AlK3P2 (space group P21/c), (10-2) face, from the bulk band edges / ML-r²SCAN+rVV10 / ionization potential 2.43 eV
Al2BiO6 (space group P42/mnm) / ML-r²SCAN / formation energy -2.05 eV/atom
Im-3m V(100) on Fm-3m PbSe(100) / ML-r²SCAN+rVV10 with HSE06 band edges (remark: this method failed a lab check) / electron barrier -0.12 eV
Al3P6N13 (space group R3m) / ML-HSE06 / estimated band gap 4.83 eV